NpTiO4 (P2/c, No. 13) | ML-DFT-r2SCAN | average electron effective mass: 6.8 m_0